Values estimated by a neural network:

We ran ML-r2SCAN meta-GGA on GeSi₄H₂ (P3m1, no. 156) and found that its elastic shear modulus is 26 GPa.
We ran ML-r2SCAN meta-GGA on Co3Al2Si3 (P-1) and found that its elastic shear modulus is 100 GPa.